Machine-learning estimates, not calculations

{"compound": "LaCuOS(102) with an YGe3(010) overlayer", "method": "ML-estimated r²SCAN+rVV10", "remark": "this method failed a lab check: work of separation", "W_sep [J m-2]": 1.7}
{"compound": "hexagonal YSi2(10-10) with a MoB2(10-14) overlayer", "method": "ML-estimated r²SCAN+rVV10", "W_sep [J m-2]": 2.4}
{"compound": "P63/mmc Ti(0001) on Fm-3m PbS(110)", "method": "ML-estimated r²SCAN+rVV10", "remark": "this method failed a lab check: work of separation", "W_sep [J m-2]": 2.7}
{"compound": "ScB12(111) with a ZrB2(10-11) overlayer", "method": "ML-estimated r²SCAN+rVV10", "W_sep [J m-2]": 4.7}
{"compound": "Pd2Si(10-10) with a Ni5Ge3(110) overlayer", "method": "ML-estimated r²SCAN+rVV10", "W_sep [J m-2]": 3.3}
{"compound": "P63/mcm Zr5Ge3(0001) on Pm-3m HoHg(111)", "method": "ML-estimated r²SCAN+rVV10", "W_sep [J m-2]": 2.7}
{"compound": "P-4m2 AlGaAs2(001) [zincblende (100)] on Fd-3m Si(100)", "method": "ML-estimated r²SCAN+rVV10", "W_sep [J m-2]": 1.6}
{"compound": "K2PtCl6(110) with an Ir(110) overlayer", "method": "ML-estimated r²SCAN+rVV10", "remark": "this method failed a lab check: work of separation", "W_sep [J m-2]": 1.4}
{"compound": "cubic ZrO2(110) with a NdAlO3(10-14) overlayer", "method": "ML-estimated r²SCAN+rVV10", "W_sep [J m-2]": 2}
{"compound": "cubic GeTe(100) with a PbBr2(100) overlayer", "method": "ML-estimated r²SCAN+rVV10", "W_sep [J m-2]": 0.2}
{"compound": "Pnma TiSi(001) on P-3m1 CaO2H2(0001)", "method": "ML-estimated r²SCAN+rVV10", "remark": "this method failed a lab check: work of separation", "W_sep [J m-2]": 0.8}
{"compound": "XeF3(10-1) with a Co2B(110) overlayer", "method": "ML-estimated r²SCAN+rVV10", "remark": "this method failed a lab check: work of separation", "W_sep [J m-2]": 3.6}
{"compound": "Fe(110) on top of TaSi2(11−21) (C40 type)", "method": "ML-estimated r²SCAN+rVV10", "remark": "this method has passed no lab check, and failed one on pairs that react", "W_sep [J m-2]": 4.1}
{"compound": "ZnSnF6(11-20) with a PdCoO2(0001) overlayer", "method": "ML-estimated r²SCAN+rVV10", "remark": "this method failed a lab check: work of separation", "W_sep [J m-2]": 1.7}
{"compound": "Pm-3m HfIr3(100) on I-4 Ni3P(110)", "method": "ML-estimated r²SCAN+rVV10", "W_sep [J m-2]": 4}
{"compound": "P4/nmm TaMoN(001) on Pm-3m Ni3Si(100)", "method": "ML-estimated r²SCAN+rVV10", "W_sep [J m-2]": 3.1}
{"compound": "BaSnF6(01-12) with a Bi12SiO20(110) overlayer", "method": "ML-estimated r²SCAN+rVV10", "W_sep [J m-2]": 0.5}
{"compound": "Pm-3m ScPt(110) on R-3m Bi2Se3(0001)", "method": "ML-estimated r²SCAN+rVV10", "remark": "this method failed a lab check: work of separation", "W_sep [J m-2]": 1.2}
{"compound": "Li(110) on top of VSi2(0001) (C40 type)", "method": "ML-estimated r²SCAN+rVV10", "remark": "this method has passed no lab check, and failed one on pairs that react", "W_sep [J m-2]": 1.8}
{"compound": "NaCl(100) with a ScPO4(110) overlayer", "method": "ML-estimated r²SCAN+rVV10", "W_sep [J m-2]": 0.3}
{"compound": "TaIr3(111) with a PdGa(110) overlayer", "method": "ML-estimated r²SCAN+rVV10", "W_sep [J m-2]": 3.7}
{"compound": "rhombohedral LaAlO3(11-20) with a Lu2O3(110) overlayer", "method": "ML-estimated r²SCAN+rVV10", "W_sep [J m-2]": 1.8}
{"compound": "MoSe2(0001) with a TiSi(110) overlayer", "method": "ML-estimated r²SCAN+rVV10", "remark": "this method failed a lab check: work of separation", "W_sep [J m-2]": 0.6}
{"compound": "cubic C(111) with a LaSn3(111) overlayer", "method": "ML-estimated r²SCAN+rVV10", "remark": "this method failed a lab check: work of separation", "W_sep [J m-2]": 3.7}
{"compound": "P4/nmm Ta2Se(001) on P63/mmc Zr(10-10)", "method": "ML-estimated r²SCAN+rVV10", "W_sep [J m-2]": 1.9}
{"compound": "InBi(001) with a TmIn3(110) overlayer", "method": "ML-estimated r²SCAN+rVV10", "W_sep [J m-2]": 1}
{"compound": "P213 CoSi(110) on Im-3m W(100)", "method": "ML-estimated r²SCAN+rVV10", "W_sep [J m-2]": 5}
{"compound": "Ca(100) with a Pt2Si(100) overlayer", "method": "ML-estimated r²SCAN+rVV10", "W_sep [J m-2]": 3}
{"compound": "BaSnO3(100) with a Nb(110) overlayer", "method": "ML-estimated r²SCAN+rVV10", "remark": "this method failed a lab check: work of separation", "W_sep [J m-2]": 3.3}
{"compound": "Nb3Te4(10-10) with a β-Co(110) overlayer", "method": "ML-estimated r²SCAN+rVV10", "W_sep [J m-2]": 2.1}
{"compound": "Cu3PSe4(010) with a Cu2MgSiSe4(010) overlayer", "method": "ML-estimated r²SCAN+rVV10", "W_sep [J m-2]": 0.7}
{"compound": "HfB12(111) with a SrMg(111) overlayer", "method": "ML-estimated r²SCAN+rVV10", "W_sep [J m-2]": 3}